Formula  Space group  Theory  ħω_p [eV]
orthorhombic Fe2HfB4  Immm  ML-r2SCAN  3.3